* Sr0.5Pb0.5TiO3/La0.5Bi0.5ScO3 on KTaO3(001): an ML model of a dielectric-dependent hybrid + SOC (remark: this method failed a lab check) electron barrier from the first layer into the second 1.09 eV
* SrZr0.75Ti0.25O3–Ba0.5Pb0.5HfO3 heterointerface, pseudomorphic on BiLuO3(001): an ML model of a dielectric-dependent hybrid + SOC (remark: this method failed a lab check) electron barrier from the first layer into the second 0.25 eV
* Y0.5Bi0.5ScO3–LaIn0.25Y0.75O3 heterointerface, pseudomorphic on Ba0.5Sr0.5TiO3(001): an ML model of a dielectric-dependent hybrid + SOC (remark: this method failed a lab check) electron barrier from the first layer into the second 1.35 eV
* LaScO3–LaGaO3 heterointerface, pseudomorphic on CaSnO3(001): an ML model of a dielectric-dependent hybrid + SOC (remark: this method failed a lab check) electron barrier from the first layer into the second -0.64 eV